Neither calculated nor measured, every value below is a machine-learned model's estimate of what the named method would find. Some random noise has been added.

If estimated r2SCAN is used for one copper atom in an interstitial position at the interface that Si (001) forms with NbCr2 (remark: an idealized interface), the resulting solute segregation energy (energy with the dopant at its preferred interface site less that with it in the semiconductor) is -1.9 eV.
Estimated r2SCAN solute segregation energy (energy with the dopant at its preferred interface site less that with it in the semiconductor) for one niobium atom in an interstitial position at the junction of Pt2Si (ThH2 type) and SiGe (001) (remark: an idealized interface): -0.9 eV.
The short answer is that the estimated r2SCAN dopant segregation energy (best interface site relative to the semiconductor interior, negative if the interface is preferred) for one nitrogen atom in an interstitial position at the boundary between Si (111) and a film of Mo3Si (A15) (remark: an idealized interface) is -0.2 eV.
Going by estimated r2SCAN, the segregation energy per dopant atom for nickel at an interstitial site sitting between the Zr0.7La0.3O1.85 film and the Si (001) surface (remark: an idealized interface; a learned potential made the glass) should be 0.11 eV.
Note that the estimated r2SCAN dopant segregation energy for selenium at a site normally held by Si placed at the In0.8Nb0.2O1.7-on-Si (001) interface (remark: an idealized interface; a learned potential made the glass) is -1.57 eV.
Result for the B_i defect placed at the NiSi-on-SiGe (110) interface (remark: an idealized interface), estimated r2SCAN level, interfacial segregation energy: -3.0 eV.
For Al0.6Si0.4O1.7 on Si (001) with the bismuth-on-Si substitution at the interface (remark: an idealized interface; a learned potential made the glass), the segregation energy (negative when the best interface site is more stable than a site inside the semiconductor) at the estimated r2SCAN level of theory is -0.6 eV.
We consider an interface between Hf5Ga3 (relaxed from COD 1523286) and SiGe (001) containing gallium on a host lattice site (remark: an idealized interface), for which the estimated r2SCAN segregation energy (negative when the best interface site is more stable than a site inside the semiconductor) is -0.81 eV.
